{"formula": "amorphous 59ZrO2·22TiO2·19ZnO", "xc": "ML-r²SCAN", "remark": "a learned potential made the glass", "static k value": 23.7}
{"formula": "amorphous Hf36As24Se40", "xc": "ML-r²SCAN", "remark": "a learned potential made the glass", "static k value": 18.7}